| Crystal | Space group | Method | Result |
|---|---|---|---|
| Rh8BiTe2 | C2/m | ML-DFT (r2SCAN) | interband ε2 (1.5 eV) 40.2 |
| Sr4Os3O10 | Cmce | ML-DFT (r2SCAN) | vibrational free energy (50 K) 54.8 meV/atom |
| CsYAl2Nb2O10 | C2, #5 | ML-DFT (r2SCAN) | hole density of states mass 7.7 m_e |
| LiSi3BO8 | Cm, #8 | ML-DFT (r2SCAN) | strongest infrared line 1031 cm-1 |
| manganese hafnium bromide (MnHfBr6) | R-3, #148 | ML-r²SCAN+U+rVV10 | electron mass (along c) 7.2 m_e |
| CaRh2Si2As | I4/mmm, #139 | ML-DFT (r2SCAN) | states at the Fermi level 0.372 per eV per atom |
| potassium indium selenide (KInSe2) | R-3m, #166 | ML-hybrid DFT (HSE06) | birefringence 0.401 |
| PaO(PO4) | C2/m | ML-r²SCAN+rVV10 shifted to the HSE06 gap | refractive index at long wavelengths 1.76 |